Estimates from a network trained on simulations for materials that may not exist (not simulated directly):

Task: estimate the ML-r2SCAN meta-GGA result for pentasodium aluminate in P2_1/m, No. 11.
Answer: m_e* 0.45 m_e

Q: What does ML-r2SCAN meta-GGA give for ZnHgO2 in Cm?
A: The estimated energy gap is 0.42 eV.

Task: estimate the ML-r2SCAN meta-GGA result for Hf4Au (01-18) in R-3m, No. 166.
Answer: vacuum work function 3.97 eV

Task: estimate the ML-r2SCAN meta-GGA result for NiPdGe in P4/nmm, No. 129.
Answer: shear elastic modulus 56 GPa

Q: What does an ML model of a learned potential give for amorphous Si31Al27La26Mg16 oxide?
A: The dens. is 3.83 g/cm^3.

Task: estimate the ML-r2SCAN, quasi-harmonic to first order result for RhIrS3 in Pnma.
Answer: average linear CTE at room temperature (r2SCAN) 6.1 ppm/K

Task: estimate the ML model of the study of a defect (r2SCAN, against HSE06's band edges) result for interstitial H in Y3Zr4O12F in R3 (remark: further charges may be stable).
Answer: defect formation energy E_f (E_F at midgap, most favorable chemical potentials) 0.86 eV

Task: estimate the ML-r2SCAN+rVV10 result for TiPd2 (112) in Immm, No. 71.
Answer: specific surface energy 2.08 J/m²

Q: What does ML-r2SCAN+rVV10 give for Cs2SiTeSeS in C2/m, No. 12?
A: The m_e* is 1.29 m_e.

Task: estimate the ML-r2SCAN meta-GGA result for RhPd3Pt8 in P1, No. 1.
Answer: bulk modulus 242 GPa

Q: What does ML-r2SCAN+rVV10 give for a neutral vacant S site (Va(S)) in Li7NS2 in I4/mmm, No. 139 (S-rich)?
A: The E_form is 5.33 eV.

Q: What does ML-r2SCAN with HSE06 band edges give for an O interstitial (O(i)) in aluminum vanadate in P-1, No. 2 (remark: further charges may be stable)?
A: The E(0/+1) - E_VBM is 1.37 eV.